Estimates for ideal, clean interfaces

AuSn(0001) with an YH2(111) overlayer by ML-estimated r2SCAN+rVV10 -> work of separation 1.96 J/m^2
SiSe2(110) with a Ru5Si3(010) overlayer by ML-estimated r2SCAN+rVV10 (remark: this method failed a lab check: work of separation) -> work of separation 1.19 J/m^2
TiTc(110) with a Mo(110) overlayer by ML-estimated r2SCAN+rVV10 -> work of separation 6.39 J/m^2
I4/mcm W5Si3(100) on P-6m2 WC(11-20) by ML-estimated r2SCAN+rVV10 -> work of separation 3.14 J/m^2
In(101) with a Zr5Si3(10-10) overlayer by ML-estimated r2SCAN+rVV10 -> work of separation 2.68 J/m^2
Ca(111) on WSi2(101) (molybdenum disilicide structure) by ML-estimated r2SCAN+rVV10 (remark: this method has passed no lab check, and failed one on pairs that react) -> work of separation 2.49 J/m^2
RuGe(110) with a TaSe3(001) overlayer by ML-estimated r2SCAN+rVV10 (remark: this method failed a lab check: work of separation) -> work of separation 1.02 J/m^2
Pm-3m CuAu3(110) on Fm-3m TaN(100) by ML-estimated r2SCAN+rVV10 -> work of separation 1.96 J/m^2
HfH2(112) with a WP2(021) overlayer by ML-estimated r2SCAN+rVV10 -> work of separation 2.75 J/m^2
Ag(110) with a Sr3SnO(100) overlayer by ML-estimated r2SCAN+rVV10 -> work of separation 1.62 J/m^2
I4/mcm Co2B(101) on Fm-3m Al(100) by ML-estimated r2SCAN+rVV10 -> work of separation 4.22 J/m^2
PdP2O6(010) with a Li(110) overlayer by ML-estimated r2SCAN+rVV10 (remark: this method failed a lab check: work of separation) -> work of separation 1.96 J/m^2
CaF2(111) with an AlB2(0001) overlayer by ML-estimated r2SCAN+rVV10 (remark: this method failed a lab check: work of separation) -> work of separation 0.4 J/m^2
CuGaS2(110) with a Ni2B(211) overlayer by ML-estimated r2SCAN+rVV10 (remark: this method failed a lab check: work of separation) -> work of separation 1.77 J/m^2
Pm-3m ScRh3(110) on P-6m2 WC(10-10) by ML-estimated r2SCAN+rVV10 -> work of separation 4.73 J/m^2
Si2N2O(110) with a Ti5Si3(10-10) overlayer by ML-estimated r2SCAN+rVV10 (remark: this method failed a lab check: work of separation) -> work of separation 2.9 J/m^2